Estimated by a model fitted to DFT

antiperovskite K3OI(100)/tetragonal TmOI(001) interface | ML-r2SCAN+rVV10 | work of separation: 0.5 J/m²
cubic NiAl(110)/orthorhombic BaTiO3(100) interface | ML-r2SCAN+rVV10 (remark: this method failed a lab check: work of separation) | work of separation: 1.7 J/m²
cubic LuRh2(100)/tetragonal AgYTe2(001) interface | ML-r2SCAN+rVV10 (remark: this method failed a lab check: work of separation) | work of separation: 1.7 J/m²
cubic FeNi3(110)/orthorhombic Sr2PdO3(001) interface | ML-r2SCAN+rVV10 (remark: this method failed a lab check: work of separation) | work of separation: 1.8 J/m²
tetragonal W5Si3(100)/CsCl-type LiTl(110) interface | ML-r2SCAN+rVV10 | work of separation: 1.9 J/m²
cubic Fe(110)/fcc Pd(111) interface | ML-r2SCAN+rVV10 | work of separation: 4.4 J/m²
Nb(110)/ZnO(10−10) (wurtzite structure) stack | ML-r2SCAN+rVV10 (remark: this method failed a lab check: a work of adhesion's change between two substrates) | work of separation: 2.6 J/m²
tetragonal CsAgO(110)/tetragonal ZrO2(101) interface | ML-r2SCAN+rVV10 | work of separation: 0.5 J/m²